Estimates, from a fitted model

For each compound: ML-estimated formation enthalpy [eV/atom]; ML-estimated thermal conductivity [W/(m K)]; ML-estimated Debye temperature [K]; ML-estimated bulk modulus [GPa]; ML-estimated melting point [K]
K$_2$GeO$_3$ (potassium metagermanate) (space group C2/c, No. 15) is -2.1 2.50 331 46.1 1271
AlLi$_3$Sb$_2$ is -0.56 4.62 315 35.7 1126
LaAl$_{0.05}$Ni$_{4.95}$ is -0.27 33.3 362 134 1614
Pr$_4$Sn$_3$ is -0.8 1.13 208 54 1688
H$_2$O$_2$Sr is -2.0 8.1 337 31.8 1016
BrCl$_2$KO$_2$ is -0.75 0.71 161 12.6 345
OP$_2$ is -0.9 13.3 314 16.1 733
CuHg is 0.00 84 158 92 791
Cr6Nd3NbRb6O28 is -2.4 1.40 269 38.5 1208
InCl$_3$ (indium(III) chloride) (space group P2$_1$/c, No. 14) is -1.4 1.53 165 13.2 640
Ag$_3$IrMo$_3$NaO$_{13}$ is -1.5 1.00 266 73 1043
Zn2Hg is -0.01 60 200 55 513
Ce$_2$O$_7$Ti$_2$ is -3.6 1.95 479 161 2173
TiTe4 is -0.48 5.9 187 37.1 1118
MnO4Os is -1.5 6.1 410 159 1411
Ho2KI2ClO6 is -2.2 1.25 226 49.1 1352
CoGd$_3$O$_6$ is -3.2 2.86 388 149 2237
Gd$_2$Si$_{17}$ is -0.16 15.4 472 97 1233
Rh$_3$Sn$_7$ is -0.42 10.6 287 123 1330
CaO$_2$ (calcium peroxide) is -2.3 5.5 556 109 1671
Si$_3$Y is -0.43 19.1 468 91 1356
F$_8$Ga$_2$Mg is -3.2 5.2 450 52 1121
Sr$_3$N$_2$ (strontium nitride) (space group Ia$\bar{3}$, No. 206) is -0.69 2.47 287 61 1529
Cr$_2$O$_{14}$Sr$_2$W$_3$ is -2.5 2.37 394 107 1807